Approximate values: calculated results with some random noise added.

Modelling substitutional B on Si site 1 (2 Ge and 2 Si neighbors) in layer 4 of the a-Ti$_{0.50}$(Si,Ge)0.50/Si$_{0.5}$Ge$_{0.5}$ interface (sample 1) with approximate r²SCAN (VASP, relaxed), one finds that the E$_{seg}$ (bulk → site) is about -0.75 eV.
At the approximate HSE06 with spin–orbit coupling level, the E$_{seg}$ (bulk → site) for the Si/amorphous Ti$_{0.62}$Si$_{0.38}$ interface (sample 2) with In in place of Si at site 3 of layer 2 (neighboring atoms: 1 Ti and 4 Si) is about -0.91 eV.
For the E$_{seg}$ (bulk → site) of the phosphorus dopant replacing silicon at site 1 of atomic plane 2 (coordinated by 4 Si) at the interface between silicon and amorphous Co$_{0.50}$Si$_{0.50}$, sample 2, approximate HSE06 (VASP, unrelaxed, k points: 2) yields about -0.91 eV.
Checked the approximate r²SCAN (Ansatz, unrelaxed) E$_{seg}$ (bulk → site) for C_i in the a-Ti$_{0.50}$Si$_{0.50}$ layer of a contact to Si (site 3, coordination 1 Ti + 4 Si, sample 2) and got about 0.12 eV.
The approximate HSE06 with spin–orbit coupling functional places the E$_{seg}$ (bulk → site) for the indium dopant replacing silicon at site 4 of atomic plane 4 (coordinated by 4 Si) at the interface between silicon and amorphous Ti$_{0.50}$Si$_{0.50}$, sample 2 at -1.0 eV.
If you need the E$_{seg}$ (bulk → site) for substitutional Sb on Si site 1 (3 Ge and 1 Si neighbors) in layer 5 of the a-Ti$_{0.50}$(Si,Ge)0.50/Si$_{0.5}$Ge$_{0.5}$ interface (sample 16), approximate r²SCAN (VASP, relaxed, spin orbit: False) gives about -0.86 eV.
[approximate HSE06 with spin–orbit coupling] The E$_{seg}$ (bulk → site) for the Si/amorphous Hf$_{0.50}$Si$_{0.50}$ interface (sample 3) with Sn in place of Si at site 2 of layer 1 (neighboring atoms: 3 Hf and 3 Si) is -0.01 eV.
For Al replacing Ge in layer 3 at an amorphous Ti$_{0.33}$(Si,Ge)0.67 contact to Si$_{0.5}$Ge$_{0.5}$ (sample 4, site 4, nearest neighbours: 1 Ti, 1 Ge, 3 Si), the E$_{seg}$ (bulk → site) expected from approximate HSE06 (Ansatz, unrelaxed) is -0.8 eV.
Turning to the Si/amorphous Co$_{0.50}$Si$_{0.50}$ interface (sample 1) with B in place of Si at site 1 of layer 1 (neighboring atoms: 3 Co and 2 Si), the approximate r²SCAN (Ansatz, on VASP's structure) E$_{seg}$ (bulk → site) amounts to about -0.2 eV.
For a system consisting of substitutional B on Si site 2 (3 Ti and 2 Si neighbors) in the film of the amorphous Ti$_{0.33}$Si$_{0.67}$/Si contact (sample 3), the approximate HSE06 with spin–orbit coupling E$_{seg}$ (bulk → site) is -0.9 eV.
The value we adopt for the approximate r²SCAN (VASP, unrelaxed, k points: 2) E$_{seg}$ (bulk → site) of sample 6 of the interface between amorphous Ti$_{0.50}$(Si,Ge)0.50 and the underlying Si$_{0.5}$Ge$_{0.5}$ with As-for-Ge substitution in the film (site 6, adjacent to 5 Ti and 2 Si) is -1.0 eV.
The approximate r²SCAN (VASP, unrelaxed) E$_{seg}$ (bulk → site) for the Si/amorphous Ti$_{0.50}$Si$_{0.50}$ interface (sample 15) with B in place of Si at site 4 of layer 2 (neighboring atoms: 1 Ti and 4 Si) is about -0.4 eV.
Q: What is the approximate r²SCAN (Ansatz, unrelaxed) E$_{seg}$ (bulk → site) for substitutional As on Si site 1 (2 Ge and 2 Si neighbors) in layer 1 of the a-Ti$_{0.50}$(Si,Ge)0.50/Si$_{0.5}$Ge$_{0.5}$ interface (sample 12)? A: about -1.5 eV.
[approximate r²SCAN (Ansatz, on VASP's structure)] The E$_{seg}$ (bulk → site) for the arsenic dopant replacing silicon at site 4 of atomic plane 4 (coordinated by 4 Si) at the interface between silicon and amorphous Ti$_{0.50}$Si$_{0.50}$, sample 14 is about -0.3 eV.
Approximate r²SCAN (VASP, unrelaxed, k points: 4) predicts the E$_{seg}$ (bulk → site) for Al for Si in plane 2 (site 2, with 2 Ge and 2 Si as neighbours) at a contact of amorphous Ti0.50(Si,Ge)0.50 on Si0.5Ge0.5, sample 3 to be -0.3 eV.
Our approximate r²SCAN (VASP, relaxed, force limit: 0.01, k points: 4) estimate of the E$_{seg}$ (bulk → site) for B for Si in plane 3 (site 4, with 4 Si as neighbours) at a contact of amorphous Ti0.50Si0.50 on Si, sample 14 is about -0.57 eV.
We consider Sb for Si in plane 4 (site 1, with 4 Si as neighbours) at a contact of amorphous Ti0.50Si0.50 on Si, sample 14, for which the approximate r²SCAN (VASP, unrelaxed, k points: 4, spin orbit: False) E$_{seg}$ (bulk → site) is about -0.3 eV.
